Surrogate-model predictions

According to surrogate r2SCAN, Ru on interstitial sites with charge +3 in polar orthorhombic HfO2 has a hopping barrier for long-range diffusion of 3.21 eV.
At the ML-predicted HSE06 level, interstitial Si beside substitutional As on the C sublattice in 4H-SiC (remark: shallow levels aren't counted) shows a distance of the +2/+1 level below the conduction band of 1.33 eV.